Predictions of a model fitted to DFT for real and hypothetical materials

[ML-r2SCAN with HSE06 band edges] Ni2Si/diamond(100) contact (remark: this method failed a lab check): electron Schottky barrier = 4.60 eV
[an ML model of the study of adsorption in HSE06+D4 (starting from r2SCAN's structures)] In2Ga2As2IrPd7Pt in I-4, (102) surface: ΔE_H* (HSE06+D4) = -0.77 eV
[ML-HSE06 hybrid DFT] Tb3CuSiSe7 in P63, Dy on Cu's site (remark: further charges may be stable; 4f levels left out): (0/+1) thermodynamic transition level above the valence band edge = 2.08 eV
[ML-r2SCAN meta-GGA] Hf6CN2 in P42/mnm: α_V/3 at 300 K = 5.5 ×10⁻⁶ K⁻¹